{"formula": "MnNb3Ta2V", "sg": "Cmmm", "xc": "ML-r²SCAN", "density of states at the Fermi level with spin-orbit coupling [per eV per atom]": 0.96}
{"formula": "Cr2GaIr", "sg": "Pmn21", "xc": "ML-r²SCAN", "density of states at the Fermi level with spin-orbit coupling [per eV per atom]": 0.434}